Within ML-r2SCAN+rVV10, Cs4RbHoBr8 [Pm] is found to have a conduction-band effective mass of 0.67 m_e.
Y<sub>0.5</sub>Bi<sub>0.5</sub>Al<sub>0.5</sub>Lu<sub>0.5</sub>O<sub>3</sub>/KNbO<sub>3</sub> on Ba<sub>0.5</sub>Ca<sub>0.5</sub>Zr<sub>0.25</sub>Hf<sub>0.75</sub>O<sub>3</sub>(001) was studied in an ML model of a dielectric-dependent hybrid + SOC (remark: this method failed a lab check), where its conduction band lineup (KNbO<sub>3</sub> measured from Y<sub>0.5</sub>Bi<sub>0.5</sub>Al<sub>0.5</sub>Lu<sub>0.5</sub>O<sub>3</sub>) equals -1.85 eV.